Rough figures, taken from calculations and perturbed at random.

The bulk-to-site segregation energy that approximate HSE06 (VASP, unrelaxed) assigns to substitutional Ga on Si site 5 (7 Ti and 1 Si neighbors) in the film of the amorphous Ti$_{0.50}$Si$_{0.50}$/Si contact (sample 9) is -0.7 eV.
For reference, the approximate r2SCAN diffusion activation energy for migration of the $\mathrm{Au_{Rh}}$–$\mathrm{V_{Rh}}$ pair in Rh is about 3.37 eV.
The value we adopt for the approximate HSE06 E$_b$ (neutral pair from neutral constituents, positive if bound) of N on Se's site next to Ta on W's site in 2H-WSe2 (P63/mmc) is about 0.3 eV.
Within approximate HSE06, the metastable ε(0/-) − E$_v$ for N on O's site next to a vacancy of Al in theta-Al2O3 (C2/m) (remark: N_O–v_Al can rearrange into a lower defect) comes to 3.05 eV.
Based on approximate r2SCAN, the ε(0/-) − E$_v$ for S on the N site in AlN (remark: at or just beyond a band edge in HSE06) is estimated at 5.1 eV.
